Estimates from a network trained on simulations.

crystal & method & remark & result \\
\hline
In0.3125Al0.6875As0.25P0.75/Al0.1875Ga0.8125As0.75P0.25 on In0.1875Al0.8125P(001) & ML-HSE06 + SOC & this method failed a lab check & VBO (In$_{0.3125}$Al$_{0.6875}$As$_{0.25}$P$_{0.75}$ − Al$_{0.1875}$Ga$_{0.8125}$As$_{0.75}$P$_{0.25}$) -0.5 eV \\
Al$_{0.9375}$Ga$_{0.0625}$As$_{0.8125}$P$_{0.1875}$/In$_{0.5}$Ga$_{0.5}$As$_{0.5}$P$_{0.5}$, strained to GaAs (001) & ML-HSE06 + SOC & this method failed a lab check & VBO (Al$_{0.9375}$Ga$_{0.0625}$As$_{0.8125}$P$_{0.1875}$ − In$_{0.5}$Ga$_{0.5}$As$_{0.5}$P$_{0.5}$) -0.5 eV \\
In$_{x}$Ga$_{1-x}$As (x = 0.3125)/ZnSe, strained to InP (001) & ML-HSE06 + SOC & this method failed a lab check & VBO (In$_{0.3125}$Ga$_{0.6875}$As − ZnSe) 0.8 eV \\
GaAs$_{1-x}$Sb$_{x}$ (x = 0.75)/In$_{x}$Al$_{1-x}$As (x = 0.8125), strained to In$_{0.125}$Al$_{0.875}$Sb (001) & ML-HSE06 + SOC & this method failed a lab check & VBO (GaAs$_{0.25}$Sb$_{0.75}$ − In$_{0.8125}$Al$_{0.1875}$As) 0.5 eV \\
GaAs$_{1-x}$Sb$_{x}$ (x = 0.4375)/In$_{x}$Al$_{1-x}$As (x = 0.625), strained to AlAs$_{0.99}$Sb$_{0.01}$ (110) & ML-HSE06 + SOC & this method failed a lab check & VBO (GaAs$_{0.5625}$Sb$_{0.4375}$ − In$_{0.625}$Al$_{0.375}$As) 0.5 eV \\
Al$_{x}$Ga$_{1-x}$N (x = 0.125)/In$_{x}$Al$_{1-x}$N (x = 0.0625), strained to In$_{0.375}$Ga$_{0.625}$N (0001) & ML-HSE06 + SOC & this method failed a lab check & VBO (Al$_{0.125}$Ga$_{0.875}$N − In$_{0.0625}$Al$_{0.9375}$N) 0.4 eV \\
AlP/InSb on InP(110) & ML-HSE06 + SOC & this method failed a lab check & VBO (AlP − InSb) -1.8 eV \\
InAs$_{1-x}$P$_{x}$ (x = 0.9375)/AlAs$_{1-x}$P$_{x}$ (x = 0.6875), strained to GaAs (110) & ML-HSE06 + SOC & this method failed a lab check & VBO (InAs$_{0.0625}$P$_{0.9375}$ − AlAs$_{0.3125}$P$_{0.6875}$) 0.6 eV \\
Zn0.25Cd0.3125Mg0.4375S/ZnS0.625Se0.375 on ZnSe(001) & ML-HSE06 + SOC & this method failed a lab check & VBO (Zn$_{0.25}$Cd$_{0.3125}$Mg$_{0.4375}$S − ZnS$_{0.625}$Se$_{0.375}$) -0.8 eV \\
In$_{x}$Al$_{1-x}$N (x = 0.1875)/Al$_{x}$Ga$_{1-x}$N (x = 0.4375), strained to ZnO (0001) & ML-HSE06 + SOC & this method failed a lab check & VBO (In$_{0.1875}$Al$_{0.8125}$N − Al$_{0.4375}$Ga$_{0.5625}$N) -0.1 eV \\
CdSe/In0.5625Al0.4375As on CdS(001) & ML-HSE06 + SOC & this method failed a lab check & VBO (CdSe − In$_{0.5625}$Al$_{0.4375}$As) -0.5 eV \\
Hg0.0625Cd0.8125Mg0.125S0.125Se0.875/Hg0.25Zn0.75Se0.1875Te0.8125 on ZnTe(001) & ML-HSE06 + SOC & this method failed a lab check & VBO (Hg$_{0.0625}$Cd$_{0.8125}$Mg$_{0.125}$S$_{0.125}$Se$_{0.875}$ − Hg$_{0.25}$Zn$_{0.75}$Se$_{0.1875}$Te$_{0.8125}$) -0.9 eV \\
Ge/Al$_{x}$Ga$_{1-x}$As (x = 0.125), strained to GaAs$_{0.6875}$Sb$_{0.3125}$ (001) & ML-HSE06 + SOC & this method failed a lab check & VBO (Ge − Al$_{0.125}$Ga$_{0.875}$As) 0.6 eV \\
InAs/In$_{0.75}$Al$_{0.25}$As$_{0.375}$P$_{0.625}$, strained to InP (001) & ML-HSE06 + SOC & this method failed a lab check & VBO (InAs − In$_{0.75}$Al$_{0.25}$As$_{0.375}$P$_{0.625}$) 0.5 eV \\
In$_{x}$Al$_{1-x}$As (x = 0.5625)/CdS$_{1-x}$Se$_{x}$ (x = 0.625), strained to GaSb (001) & ML-HSE06 + SOC & this method failed a lab check & VBO (In$_{0.5625}$Al$_{0.4375}$As − CdS$_{0.375}$Se$_{0.625}$) 0.8 eV \\
In$_{x}$Ga$_{1-x}$N (x = 0.125)/In$_{0.25}$Al$_{0.6875}$Ga$_{0.0625}$N, strained to In$_{0.125}$Ga$_{0.875}$N (0001) & ML-HSE06 + SOC & this method failed a lab check & VBO (In$_{0.125}$Ga$_{0.875}$N − In$_{0.25}$Al$_{0.6875}$Ga$_{0.0625}$N) 0.3 eV \\
CdS$_{0.4375}$Se$_{0.3125}$Te$_{0.25}$/In$_{x}$Ga$_{1-x}$Sb (x = 0.4375), strained to ZnTe (001) & ML-HSE06 + SOC & this method failed a lab check & VBO (CdS$_{0.4375}$Se$_{0.3125}$Te$_{0.25}$ − In$_{0.4375}$Ga$_{0.5625}$Sb) -1.4 eV \\
Al$_{x}$Ga$_{1-x}$P (x = 0.8125)/AlP, strained to GaAs (110) & ML-HSE06 + SOC & this method failed a lab check & VBO (Al$_{0.8125}$Ga$_{0.1875}$P − AlP) 0.1 eV \\
In$_{x}$Al$_{1-x}$P (x = 0.3125)/In$_{x}$Ga$_{1-x}$P (x = 0.375), strained to GaAs (001) & ML-HSE06 + SOC & this method failed a lab check & VBO (In$_{0.3125}$Al$_{0.6875}$P − In$_{0.375}$Ga$_{0.625}$P) -0.4 eV \\
GaAs/In0.1875Al0.1875Ga0.625As0.75Sb0.25 on GaAs0.9375Sb0.0625(001) & ML-HSE06 + SOC & this method failed a lab check & VBO (GaAs − In$_{0.1875}$Al$_{0.1875}$Ga$_{0.625}$As$_{0.75}$Sb$_{0.25}$) -0.3 eV \\
In$_{0.5}$Al$_{0.0625}$Ga$_{0.4375}$As/In$_{0.625}$Al$_{0.1875}$Ga$_{0.1875}$As, strained to AlAs$_{0.25}$Sb$_{0.75}$ (001) & ML-HSE06 + SOC & this method failed a lab check & VBO (In$_{0.5}$Al$_{0.0625}$Ga$_{0.4375}$As − In$_{0.625}$Al$_{0.1875}$Ga$_{0.1875}$As) 0.1 eV \\
GaN/In0.375Al0.1875Ga0.4375N on ZnO(0001) & ML-HSE06 + SOC & this method failed a lab check & VBO (GaN − In$_{0.375}$Al$_{0.1875}$Ga$_{0.4375}$N) -0.2 eV \\
AlAs$_{1-x}$P$_{x}$ (x = 0.0625)/In$_{0.375}$Ga$_{0.625}$As$_{0.375}$P$_{0.625}$, strained to GaAs (110) & ML-HSE06 + SOC & this method failed a lab check & VBO (AlAs$_{0.9375}$P$_{0.0625}$ − In$_{0.375}$Ga$_{0.625}$As$_{0.375}$P$_{0.625}$) -0.4 eV \\
Ge/Si$_{0.0625}$Ge$_{0.90625}$Sn$_{0.03125}$, strained to Si$_{0.75}$Ge$_{0.25}$ (001) & ML-HSE06 + SOC & this method failed a lab check & VBO (Ge − Si$_{0.0625}$Ge$_{0.90625}$Sn$_{0.03125}$) 0.0 eV \\
Al$_{x}$Ga$_{1-x}$N (x = 0.5625)/In$_{0.125}$Al$_{0.1875}$Ga$_{0.6875}$N, strained to AlN (0001) & ML-HSE06 + SOC & this method failed a lab check & VBO (Al$_{0.5625}$Ga$_{0.4375}$N − In$_{0.125}$Al$_{0.1875}$Ga$_{0.6875}$N) -0.6 eV \\
AlSb/GaAs$_{1-x}$Sb$_{x}$ (x = 0.6875), strained to AlAs$_{0.6875}$Sb$_{0.3125}$ (001) & ML-HSE06 + SOC & this method failed a lab check & VBO (AlSb − GaAs$_{0.3125}$Sb$_{0.6875}$) -0.2 eV \\
Si/Ge0.9375Sn0.0625 on Si0.75Ge0.25(001) & ML-HSE06 + SOC & this method failed a lab check & VBO (Si − Ge$_{0.9375}$Sn$_{0.0625}$) -1.1 eV \\
Al$_{x}$Ga$_{1-x}$As (x = 0.375)/In$_{0.375}$Al$_{0.25}$Ga$_{0.375}$As, strained to GaAs (110) & ML-HSE06 + SOC & this method failed a lab check & VBO (Al$_{0.375}$Ga$_{0.625}$As − In$_{0.375}$Al$_{0.25}$Ga$_{0.375}$As) -0.3 eV \\
GaAs$_{1-x}$Sb$_{x}$ (x = 0.125)/InAs$_{1-x}$P$_{x}$ (x = 0.5), strained to In$_{0.375}$Al$_{0.625}$As (001) & ML-HSE06 + SOC & this method failed a lab check & VBO (GaAs$_{0.875}$Sb$_{0.125}$ − InAs$_{0.5}$P$_{0.5}$) 0.3 eV \\
In$_{0.5625}$Ga$_{0.4375}$As$_{0.1875}$P$_{0.75}$Sb$_{0.0625}$/GaAs, strained to GaAs (110) & ML-HSE06 + SOC & this method failed a lab check & VBO (In$_{0.5625}$Ga$_{0.4375}$As$_{0.1875}$P$_{0.75}$Sb$_{0.0625}$ − GaAs) 0.0 eV \\
InAs$_{1-x}$P$_{x}$ (x = 0.0625)/AlAs, strained to AlAs$_{0.875}$Sb$_{0.125}$ (001) & ML-HSE06 + SOC & this method failed a lab check & VBO (InAs$_{0.9375}$P$_{0.0625}$ − AlAs) 0.8 eV \\
InAs/AlAs$_{1-x}$Sb$_{x}$ (x = 0.5625), strained to In$_{0.25}$Al$_{0.75}$Sb (001) & ML-HSE06 + SOC & this method failed a lab check & VBO (InAs − AlAs$_{0.4375}$Sb$_{0.5625}$) 0.0 eV \\